1. intermetallic LaCo₂ [Fd3̄m]: ML-DFT (r2SCAN) reflectance at a wavelength of 550 nm 58.8 %
2. titanium rhodium carbide Ti₃RhC [Cmcm]: ML-DFT (r2SCAN) reflectance at a wavelength of 550 nm 50.0 %
3. La₆PO₂S₃ [C2/m]: ML-r²SCAN+rVV10 reflectance at a wavelength of 550 nm 13.1 %
4. intermetallic Ca₃Ir₇Ga₂ [R3̄m]: ML-DFT (r2SCAN) reflectance at a wavelength of 550 nm 67.1 %